A fitted model's guesses for possibly hypothetical materials (not simulated directly)

With ML-r2SCAN meta-GGA, we obtain for rhombohedral Mg2GaSbO6 (R3, rhombohedral) a total IR intensity of 6807 km/mol. With ML-r2SCAN meta-GGA, we obtain for rhombohedral Ba9Sb4As8Pd6 (R-3m, rhombohedral) a ρ0λ product of 59 ×10⁻¹⁶ Ω m². With ML-r2SCAN meta-GGA, we obtain for Zn4Pt3Ga (Pmm2) a 450 nm reflectance of 50 %. Calculations on CsCl-type TmTl(111)/cubic Ir(100) with ML-r2SCAN+rVV10 yield a contact potential across the interface of -2.3 eV. Calculations on tetragonal Sr3La3Se5S (I-4, tetragonal) with ML-r2SCAN+rVV10 yield an elastic constant C33 of 113 GPa. Calculations on rhombohedral La-Pd-Sn compound La3Pd8Sn (R3m, rhombohedral) with ML-r2SCAN meta-GGA yield a lowest Drude plasma frequency of 2.1 eV. Calculations on CaSeO3 (Pnma) with ML-r2SCAN meta-GGA yield a Young's modulus of elasticity of 89 GPa. Calculations on Sb(0001) on YF3(111) (β-YF3 structure) with ML-r2SCAN+rVV10 yield an interface distance d_int of 2.4 Å. With ML-DD-r2SCANH with spin-orbit coupling, we obtain for YSc7Bi8O24 (Aea2) a difference between the lowest direct and fundamental band gaps (E_dir − Eg) in DD-r2SCANH of 0.07 eV. With ML-r2SCAN meta-GGA, we obtain for monoclinic sodium bismuth oxide (NaBiO2) (C2/c, monoclinic) (at 300 K) a median mean free path of heat-carrying phonons of 18 nm. Calculations on orthorhombic Ti-Ta-Ni compound Ti5TaNi6 (Cmmm, orthorhombic) with ML-r2SCAN meta-GGA yield a transport spin polarization Pt of -3 %. Calculations on tetragonal osmium gallium indium germanide (Os3GaInGe3) (P-4, tetragonal) with ML-r2SCAN meta-GGA yield a net magnetization of 0.00 μB per atom.